Estimated by a model fitted to DFT

Zr(10-10) [P6<sub>3</sub>/mmc] on a Pt(111) [Fm-3m] substrate | ML-predicted r2SCAN+rVV10 | work of separation W<sub>sep</sub> 5.73 J/m2
NbTe<sub>2</sub>(10-1) [C2/m] on a Ni<sub>2</sub>Ge(001) [Pnma] substrate | ML-predicted r2SCAN+rVV10 | work of separation W<sub>sep</sub> 1.4 J/m2
MgAg(110) [Pm-3m] on an Al<sub>2</sub>O<sub>3</sub>(0001) [R-3c] substrate | ML-predicted r2SCAN+rVV10 (remark: this method failed a lab check: work of separation) | work of separation W<sub>sep</sub> 1.55 J/m2
YCu<sub>5</sub>(10-10) [P6/mmm] on a LiI(100) [Fm-3m] substrate | ML-predicted r2SCAN+rVV10 (remark: this method failed a lab check: work of separation) | work of separation W<sub>sep</sub> 0.59 J/m2
Fm-3m Al(111) on P6/mmm YCu5(10-10) | ML-predicted r2SCAN+rVV10 | work of separation W<sub>sep</sub> 2.44 J/m2
CaGeN<sub>2</sub>(110) [I-42d] on a Ca<sub>2</sub>Si(001) [Pnma] substrate | ML-predicted r2SCAN+rVV10 | work of separation W<sub>sep</sub> 1.35 J/m2
Na<sub>2</sub>O(110) [Fm-3m] on a BaTiO<sub>3</sub>(100) [Amm2] substrate | ML-predicted r2SCAN+rVV10 | work of separation W<sub>sep</sub> 1.66 J/m2
YPd<sub>3</sub>(111) [Pm-3m] on a NiWO<sub>4</sub>(120) [P2/c] substrate | ML-predicted r2SCAN+rVV10 (remark: this method failed a lab check: work of separation) | work of separation W<sub>sep</sub> 1.63 J/m2